Machine-learning estimates, not calculations

{"formula": "VN (100) on 4H SiC (11-20)", "xc": "estimated r²SCAN+rVV10", "remark": "this method failed a lab check: work of separation", "work of interfacial separation [J/m2]": 2.03}
{"formula": "Pnnm Pd2B(101) on P42/mnm TaO2(100)", "xc": "estimated r²SCAN+rVV10", "work of interfacial separation [J/m2]": 1.49}
{"formula": "CrB4 (001) on ZnTe (110)", "xc": "estimated r²SCAN+rVV10", "remark": "this method failed a lab check: work of separation", "work of interfacial separation [J/m2]": 1.18}
{"formula": "HfN (100) on CaTe (100)", "xc": "estimated r²SCAN+rVV10", "remark": "this method failed a lab check: work of separation", "work of interfacial separation [J/m2]": 0.72}